Estimated by a model fitted to DFT

ML-predicted r²SCAN run on HfSiO4 in I41/amd, Mo migration by the interstitial mechanism, zircon-type, charge +1 finished: migration barrier = 1.02 eV
ML-estimated HSE06 run on germanium, Sb hopping between interstitial positions, charge state +1 finished: migration barrier = 1.05 eV
ML-predicted r²SCAN run on cubic dicopper oxide in #224, Ru hopping between interstitial positions, cuprite, charge state +2 finished: migration barrier = 1.26 eV
estimated r²SCAN run on elemental silver, V_Ag-mediated In_Ag diffusion finished: migration barrier = 0.68 eV
ML-estimated HSE06 run on orthorhombic disilicon dinitride oxide in #36, Al hopping between interstitial positions, orthorhombic, charge state -1 finished: migration barrier = 1.39 eV
estimated r²SCAN run on zinc(II) oxide, As hopping between interstitial positions, charge state -1 finished: migration barrier = 1.05 eV
ML-predicted r²SCAN run on HfO2 in P21/c, Te migration by the interstitial mechanism, monoclinic, charge 0 finished: migration barrier = 1.99 eV
estimated r²SCAN run on BN in P63/mmc, Co migration by the interstitial mechanism, hexagonal, charge +1 finished: migration barrier = 0.15 eV
ML-r²SCAN run on cubic SiGe in #216, Al hopping between interstitial positions, ordered zinc-blende, charge state +3 finished: migration barrier = 0.85 eV
ML-estimated r²SCAN run on monoclinic indium gallium zinc oxide in #10, Mn hopping between interstitial positions, ordered crystalline, charge state +4 finished: migration barrier = 1.36 eV
ML-estimated r²SCAN run on monoclinic zirconium oxide in #14, Na hopping between interstitial positions, monoclinic, charge state +1 finished: migration barrier = 2.36 eV
ML-predicted r²SCAN run on cubic zirconium mononitride in #225, V_N-mediated Re_N diffusion, rock-salt finished: migration barrier = 3.96 eV